Approximate values from a learned model for real and hypothetical materials (not first-principles results):

ML-r2SCAN+rVV10 run on C-terminated Ti3AlC(111) with a Ce(001) overlayer (remark: this method failed a lab check) finished: contact angle = 1 degrees
ML-DFT-r2SCAN run on Mg4GaAl in I422 finished: interband ε2 (0.75 eV) = 81